Approximate values from a learned model.

B6 Fe2 La1 (Immm, orthorhombic) by ML-r2SCAN -> minimum unscreened ħω_p over polarizations 1.85 eV
O1 Sc4 Te3 (R-3m, rhombohedral) by ML-r2SCAN+rVV10 -> unscreened intraband plasma energy 2.15 eV
Cs3 Cu1 S2 (R-3c, rhombohedral) by ML-r2SCAN+rVV10 -> electron mass m* in the basal (ab) plane 0.61 m_0
Ta11 V24 W1 (C2, monoclinic) by ML-r2SCAN -> mass per unit volume 10.5 g/cc